Formula, Symmetry, Case, Functional, Remark, ε(0/−1) − E_v [eV]
KBaGdSi2O7, "P2_1/c, No. 14", V_K, ML-r²SCAN with HSE06 band edges, further charges may be stable, 1.36
ZnGeO3, R3c, Li on Zn's site, ML-r²SCAN with HSE06 band edges, further charges may be stable, 0.74
GaAg7TeP2S7, Cc, Ag vacancy, ML-HSE06, further charges may be stable, 0.10
Pb3GeO5, "P2_1, No. 4", Tl_Pb, ML-DD-RSH-CAM, further charges may be stable, 1.25
MnSc7V8O32, "P1, No. 1", Ir_Sc, ML-r²SCAN with HSE06 band edges, further charges may be stable, 2.37
GaAl2Sb3, Cc, Cd on Ga's site, ML-r²SCAN+rVV10 with HSE06 band edges, further charges may be stable, 0.00
AlSiO3, "P-31m, No. 162", C_O, ML-r²SCAN with HSE06 band edges, further charges may be stable, 2.68
BGO (bismuth germanate), -, Al_Ge, ML-r²SCAN with HSE06 band edges, further charges may be stable, 0.76
RuTe2 (ruthenium ditelluride), "Pnnm, No. 58", F_Te, ML-DD-RSH-CAM, further charges may be stable, 0.35
C2H5CdN3O5S, "P-1, No. 2", V_H, ML-HSE06, further charges may be stable, 2.86
SrFe2O4, P21/c, Fe on Sr's site, ML-HSE06, further charges may be stable, 3.46
Zr2N2Se, "P6_3/mmc, No. 194", Sr_Zr, ML-r²SCAN with HSE06 band edges, further charges may be stable, 0.00